Neural-network predictions for possibly hypothetical materials

KTa0.75Sb0.25O3/YInO3 on La0.5Bi0.5Al0.5Sc0.5O3(001) by an ML model of a dielectric-dependent hybrid with spin–orbit coupling (remark: this method failed a lab check) => electron barrier from the first layer into the second layer 1.23 eV
In₂SSe (R3m, #160), neutral Se vacancy, Se-rich by ML-DFT (r2SCAN) => energy of formation 2.49 eV
Zn₀.₂₅Cd₀.₇₅S₀.₈₇₅Se₀.₁₂₅/Ga₀.₅₆₂₅In₀.₄₃₇₅As heterojunction, strained to InP (001) by ML-HSE06 with spin–orbit coupling (remark: this method failed a lab check) => electron barrier from the first layer into the second layer -0.18 eV
a-Zr₀.₃₈P₀.₂₂Ge₀.₂B₀.₂O₂.₀₁ by ML-DFT (r2SCAN) (remark: a learned potential made the glass) => static k value 9.5